{"formula": "InNb₃N(110) slab", "sg": "Pm3̄m", "xc": "ML-r²SCAN", "ΔE_H* (r2SCAN) [eV]": -0.94}
{"formula": "Ga₅Ta₆(213̄0) slab", "sg": "P6₃/mmc", "xc": "ML-RPBE", "adsorption energy of CO calculated with the RPBE functional [eV]": -2.26}
{"formula": "RhLaCa₃(100) slab", "sg": "C2/m", "xc": "ML-r²SCAN", "ΔE_H* (r2SCAN) [eV]": -0.83}
{"formula": "NbCr₂FeCsLiO₈(201̄) slab", "sg": "C2/m", "xc": "ML-RPBE", "adsorption energy of CO calculated with the RPBE functional [eV]": -0.47}